A fitted model's guesses for real and hypothetical materials (not first-principles results):

ML-r²SCAN+rVV10 gives amorphous Hf89Nb6Ti5 oxide (remark: a learned potential made the glass) a formation energy of -3.66 eV/atom.
ML-DFT-HSE06 predicts that WSiO4 [Cc, monoclinic] has an electronic permittivity of 4.83.
ML-DFT-r2SCAN predicts that intermetallic ScMnAl4 [C2/m, monoclinic] has a plasma frequency of 3.17 eV.
ML-DFT-r2SCAN predicts that Sb3Si on top of amorphous Al2O3, with 4.5 O/nm² at the interface (remark: a learned potential made the glass; this method failed a lab check) has an effective work function of 4.85 eV.
ML-HSE06 with spin–orbit coupling predicts that the AlP0.75As0.25/Al0.625In0.375As heterojunction on a (001) InP substrate (remark: this method failed a lab check) has an electron barrier from the first layer into the second of 0.40 eV.
ML-DD-RSH-CAM with spin-orbit coupling gives Sr2ScSbO6 [Fm-3m] an estimated band gap of 7.19 eV.
ML-r²SCAN+rVV10 with HSE06 band edges gives monoclinic ZrSe3(001) covered by tetragonal Ta2Si(211) (remark: this method failed a lab check) an electron barrier of 0.06 eV.
an ML model of the study of adsorption in HSE06 (starting from r²SCAN+rVV10's structures) predicts that the (111) surface of Y2GeSe4 [Fd-3m, cubic] has an adsorption energy of S by HSE06 of -0.32 eV.
ML-DFT-HSE06 gives melt-quenched amorphous Sr0.79Si0.15La0.06O1.18 (remark: a learned potential made the glass) an estimated gap with tail states of 4.17 eV.
ML-r²SCAN+rVV10 with HSE06 band edges predicts that Ta(110) on SrF2(110) (fluorite structure) has an electron barrier of 2.50 eV.
ML-r²SCAN+rVV10 predicts that monolayer WSSe (S side down) on RuAl(110) has a unrelaxed work of separation of 1.39 J/m².
ML-r²SCAN with HSE06 band edges predicts that a Ni2In/CdZnTe2(001) Schottky junction (remark: this method failed a lab check) has an electron barrier of 0.62 eV.
ML-BEEF-vdW, on RPBE's structures gives the (0001) surface of cerium tantalum boride (CeTa4B) [P6/mmm, hexagonal] an adsorption energy of N2 by BEEF-vdW of -2.43 eV.
ML-r²SCAN+rVV10 gives TaNi6Rh3Se20 [R-3m] a shear modulus of 26.9 GPa.
ML-r²SCAN+rVV10 predicts that melt-quenched amorphous Hf0.58Ta0.29Al0.09Si0.04O2.1 (remark: a learned potential made the glass) has a formation energy of -3.43 eV/atom.
ML-DFT-r2SCAN predicts that potassium silver zirconium sulfide (KAgZrS3) [P21/m, monoclinic] has a hole mass of 1.06 m_e.